ML-r²SCAN predicts that NpUCsS6 (space group Imma) has a volume of 29.9 Å³ per atom.